Estimates for ideal, clean interfaces

[ML-predicted r2SCAN+rVV10] film of cubic V(110) on cubic ZrIr3(110): W_sep = 6.08 J/m2